Neural-network predictions for known or invented materials:

[ML-DFT-r2SCAN] a-Mn₂₇Te₃₉Se₃₄ (remark: a learned potential made the glass): zero-frequency dielectric constant = 23.0